These calculated values have been blurred a little, so none is exact

Within approximate HSE06, a complex of magnesium at the zirconium position and chlorine at the oxygen position (Mg_Zr–Cl_O) in monoclinic ZrO2 is found to have a binding energy for neutral pair from neutral constituents (energy released on pairing) of 4.06 eV.
Interstitial sulfur diffusion in rhombohedral YOF (+2 charge state) was studied in approximate r2SCAN (remark: In r2SCAN a form with the displaced host atom further from the guest, or the host further rearranged, lies up to 0.6 eV below the lowest compact form; In r2SCAN the search met a form with two or more host atoms on other elements' sites, 2.3 eV under the path's top), where its migration energy for two-dimensional diffusion in the (0 0 1) plane equals 1.22 eV.